These calculated values have been blurred a little, so none is exact

Task: estimate the approximate HSE06 result for substitutional Ge on the Al site adjacent to Ca occupying one Al site in α-Al2O3.
Answer: ε(0/-2) − E_V 5.73 eV

Task: estimate the approximate HSE06 result for a nearest-neighbor pair of Hf at a Si site and a Ge atom occupying a Si site in β-Si3N4.
Answer: position of the 0/-2 level above the VBM 4.6 eV

Q: What does approximate HSE06 give for Ti on Si's site next to interstitial C in 4H-SiC?
A: The pair binding energy (Ti_Si(0) + C_i(+2) → Ti_Si–C_i(+2)) is 0.63 eV.

Task: estimate the approximate HSE06 result for substitutional nitrogen on the oxygen sublattice next to silicon replacing a gallium atom in β-Ga2O3 (remark: the host may rearrange around N_O–Si_Ga(+6); N_O–Si_Ga(+6) may not be converged).
Answer: binding energy of the complex formed via N_O(+4) + Si_Ga(+1) + h⁺ → N_O–Si_Ga(+6) -1.52 eV